Formula	Method	Remark	Result
BaTiO3/SrHfO3 on LaLuO3(001)	an ML model of a dielectric-dependent hybrid with spin–orbit coupling	this method failed a lab check	VBO (BaTiO3 relative to SrHfO3) 0.90 eV
La0.5Bi0.5Al0.75Sc0.25O3/NaTa0.25Sb0.75O3 on a (001) BaHf0.75Sn0.25O3 substrate	an ML model of a dielectric-dependent hybrid with spin–orbit coupling	this method failed a lab check	VBO (La0.5Bi0.5Al0.75Sc0.25O3 relative to NaTa0.25Sb0.75O3) 0.52 eV